Output of a DFT surrogate

## ZnIn3AsS4 (P1, #1)
ML-hybrid DFT (HSE06) results
electronic contribution to the dielectric constant: 6.14

## kesterite Cu2MgSnS4
ML-DFT (r2SCAN) results
clamped-ion permittivity ε_∞ computed with the r2SCAN functional: 8.3

## Dy2O3 (R3m, #160)
ML-PBE0 results
electronic contribution to the dielectric constant: 3.80

## CdSbS2Cl (C2/m, #12)
ML-hybrid DFT (HSE06) results
electronic contribution to the dielectric constant: 6.78